These calculated values have been blurred a little, so none is exact.

Approximate r2SCAN+rVV10 with HSE06 band edges | the 1L-α-In2Se3 (tetrahedral In down)/RuAl(110) interface (remark: the sheet didn't stay whole; this method failed a lab check: a barrier's change between two contacts, against spectra) | barrier height ΦBn | 0.3 eV
For Pd3Sn on Ga2AsP(001) (remark: this method failed its lab check), approximate r2SCAN with HSE06 band edges gives the barrier height ΦBn as 1.0 eV.
For the barrier height ΦBn of the Sc2Si2O7(110) (thortveitite type)–Cr(110) interface, approximate r2SCAN+rVV10 with HSE06 band edges yields about 1.8 eV.
The approximate r2SCAN+rVV10 with HSE06 band edges barrier height ΦBn for Pm-3m TiIr3(100) on Cmce Ba2PdF6(100) (remark: this method failed a lab check: a barrier's change between two metals on one substrate) is about 1.0 eV.
For a system consisting of P6/mmm CoSn(20-21) on a Pa-3 MgTe2(100) substrate (remark: this method failed a lab check: a barrier's change between two metals on one substrate), the approximate r2SCAN+rVV10 with HSE06 band edges barrier height ΦBn is about 0.28 eV.
Next is Fm-3m NdSb(100) on a F-43m InAs(110) substrate (remark: this method failed a lab check: a barrier's change between two metals on one substrate; 4f levels left out), where approximate r2SCAN+rVV10 with HSE06 band edges puts the barrier height ΦBn at -0.38 eV.
Within approximate r2SCAN+rVV10 with HSE06 band edges, the barrier height ΦBn for I4/mmm TiGa3(112) on a F-43m SiC(110) substrate (remark: this method failed a lab check: a barrier's change between two metals on one substrate) comes to 0.49 eV.
